{"compound": "Al4Te3", "space_group": "#58", "system": "(010) surface plane", "method": "ML-RPBE", "ΔE_ads(CH3) at the RPBE level [eV]": 0.65}
{"compound": "CsGaC9Te2", "space_group": "#12", "system": "(110) surface plane", "method": "an ML model of the study of adsorption in HSE06 (starting from r2SCAN+rVV10's structures)", "S adsorption energy (HSE06) [eV]": -0.46}
{"compound": "YFe2", "space_group": "Fd-3m", "system": "(311) surface", "method": "ML-r2SCAN", "r2SCAN-calculated hydrogen adsorption energy ΔE_H [eV]": -0.94}
{"compound": "NbBS4", "space_group": "#141", "system": "(105) surface plane", "method": "an ML model of the study of adsorption in HSE06 (starting from r2SCAN's structures)", "H adsorption energy (HSE06) [eV]": -0.11}
{"compound": "Sc3MnCu3NiAs7", "space_group": "#156", "system": "(11-20) surface plane", "method": "ML-RPBE", "RPBE-calculated oxygen adsorption energy ΔE_O* [eV]": -0.43}
{"compound": "AlBi3Ir2Rh2", "space_group": "Imm2", "system": "(001) surface", "method": "an ML model of the study of adsorption in HSE06 (starting from r2SCAN's structures)", "H adsorption energy (HSE06) [eV]": -0.63}
{"compound": "LiHf6Zn2", "space_group": "#136", "system": "(301) surface plane", "method": "ML-RPBE", "RPBE-calculated sulfur adsorption energy ΔE_S* [eV]": -3.42}
{"compound": "BaFe2Sn", "space_group": "Fm-3m", "system": "(110) surface", "method": "ML-RPBE", "RPBE-calculated hydrogen adsorption energy ΔE_H* [eV]": -0.54}
{"compound": "Zr2WN4", "space_group": "P21/m", "system": "(012) surface", "method": "ML-RPBE", "RPBE-calculated hydrogen adsorption energy ΔE_H* [eV]": -0.49}
{"compound": "RbPt4K4", "space_group": "#87", "system": "(100) surface plane", "method": "an ML model of the study of adsorption in HSE06 (starting from r2SCAN's structures)", "Cl adsorption energy (HSE06) [eV]": -2.12}
{"compound": "Li3Ni4CrO8", "space_group": "#12", "system": "(11-1) surface plane", "method": "an ML model of the study of adsorption in HSE06 (starting from r2SCAN's structures)", "F adsorption energy (HSE06) [eV]": 0.20}
{"compound": "KScCr2O8", "space_group": "#164", "system": "(10-13) surface plane", "method": "ML-RPBE", "ΔE_ads(OOH) at the RPBE level [eV]": 4.77}
{"compound": "ScS2", "space_group": "#160", "system": "(11-20) surface plane", "method": "ML-r2SCAN", "NH2 adsorption energy (r2SCAN) [eV]": -0.23}
{"compound": "Cd2ZnSe3", "space_group": "#36", "system": "(100) surface plane", "method": "ML-RPBE", "RPBE-calculated oxygen adsorption energy ΔE_O* [eV]": 2.41}
{"compound": "Co2GaGe", "space_group": "#4", "system": "(100) surface plane", "method": "ML-r2SCAN", "r2SCAN-calculated nitrogen adsorption energy ΔE_N [eV]": 0.34}
{"compound": "TaB21Mo2Pt7W", "space_group": "#221", "system": "(111) surface plane", "method": "ML-RPBE", "RPBE-calculated sulfur adsorption energy ΔE_S* [eV]": -1.36}
{"compound": "Dy2Ho2Ir3", "space_group": "R-3m", "system": "(0001) surface", "method": "ML-r2SCAN", "r2SCAN-calculated hydrogen adsorption energy ΔE_H [eV]": -0.82}
{"compound": "Pb2TaS2", "space_group": "#194", "system": "(0001) surface plane", "method": "an ML model of the study of adsorption in HSE06 (starting from r2SCAN's structures)", "E_ads of OH (HSE06) [eV]": 0.18}
{"compound": "La3Mg4Si4", "space_group": "Immm", "system": "(121) surface", "method": "ML-RPBE", "RPBE-calculated nitrogen adsorption energy ΔE_N* [eV]": -1.07}
{"compound": "Sn2In2Te5", "space_group": "#164", "system": "(0001) surface plane", "method": "an ML model of the study of adsorption in HSE06 (starting from r2SCAN+rVV10's structures)", "O adsorption energy (HSE06) [eV]": 2.19}
{"compound": "Co3Ag", "space_group": "#221", "system": "(111) surface plane", "method": "an ML model of the study of adsorption in HSE06 (starting from r2SCAN+rVV10's structures)", "E_ads of CO (HSE06) [eV]": -1.66}
{"compound": "SrRhB2", "space_group": "Pnma", "system": "(101) surface", "method": "ML-r2SCAN", "r2SCAN-calculated chlorine adsorption energy ΔE_Cl [eV]": -2.88}
{"compound": "RuIrP", "space_group": "#131", "system": "(001) surface plane", "method": "ML-r2SCAN", "r2SCAN-calculated fluorine adsorption energy ΔE_F [eV]": -0.64}
{"compound": "Mg2Ga17", "space_group": "R-3m", "system": "(10-11) surface", "method": "ML-r2SCAN", "r2SCAN-calculated hydrogen adsorption energy ΔE_H [eV]": 0.14}
{"compound": "Sc2GeN", "space_group": "P63/mmc", "system": "(0001) surface", "method": "ML-RPBE", "RPBE-calculated hydrogen adsorption energy ΔE_H* [eV]": -1.29}
{"compound": "FeCoAu", "space_group": "Pnma", "system": "(210) surface", "method": "ML-RPBE", "RPBE-calculated hydrogen adsorption energy ΔE_H* [eV]": -0.29}
{"compound": "ordered Cu2Se1.5S1.5", "space_group": "#12", "system": "(001) surface plane", "method": "ML-r2SCAN", "r2SCAN-calculated hydrogen adsorption energy ΔE_H [eV]": -0.08}
{"compound": "Ca5VP4", "space_group": "#156", "system": "(0001) surface plane", "method": "ML-RPBE", "RPBE-calculated carbon adsorption energy ΔE_C* [eV]": 3.37}
{"compound": "Ca2PtAu2", "space_group": "#12", "system": "(310) surface plane", "method": "ML-RPBE", "RPBE-calculated hydrogen adsorption energy ΔE_H* [eV]": -0.24}
{"compound": "Pd5GeSb", "space_group": "#173", "system": "(10-11) surface plane", "method": "ML-RPBE", "ΔE_ads(CO) at the RPBE level [eV]": -1.21}
{"compound": "Fe5Cu4Ge", "space_group": "#12", "system": "(010) surface plane", "method": "ML-RPBE", "ΔE_ads(OH) at the RPBE level [eV]": -0.38}
{"compound": "zinc", "space_group": "#194", "system": "(0001) surface plane", "method": "ML-RPBE", "RPBE-calculated hydrogen adsorption energy ΔE_H* [eV]": 0.67}